Source of all values: a machine-learned model estimating the named method's output, not calculations or measurements. Some random noise has been added.

For reference, the ML-r2SCAN meta-GGA relaxed interfacial work of separation for the Au(111)/C49-type TiSi2(111) interface after the addition of an amount of S equivalent to 1 ML (remark: not checked against measurements) is 0.6 J/m².
Applied to the N-Au pair (N_Ge–Au_i) in Ge (germanium), ML-HSE06 hybrid DFT gives the complex binding energy (neutral pair from neutral constituents, energy cost of separating the pair) as 1.97 eV.
[ML-HSE06 hybrid DFT] The neutral-interstitial binding energy for an extra N atom between lattice sites held at a vacant site bordered by one As in substitutional positions in diamond-cubic Ge (Fd-3m) is about 3.20 eV.
Within the ML-r2SCAN meta-GGA approximation, the bulk-to-interface transfer energy (dopant energy at the best interface site minus that in the semiconductor) for the Cu interstitial placed at the Nb (bcc)-on-Si(110) interface (remark: an idealized interface) takes the value about -1.9 eV.
The ML-HSE06 hybrid DFT number for the pair binding energy for neutral pair from neutral constituents (energy released on pairing) of Au$_{\mathrm{Ge}}$–Cu$_{\mathrm{i}}$ in zinc-blende SiGe (long-range-ordered alloy) is 1.26 eV.
Here the interstitial detachment energy (cost of moving the added interstitial far from the cluster, all species neutral) for one Na atom in an interstitial position attached to a vacancy decorated with four Sb on adjacent substitutional sites in diamond-cubic Ge (Fd$\bar{3}$m, no. 227) is given by ML-HSE06 hybrid DFT as about 0.7 eV.
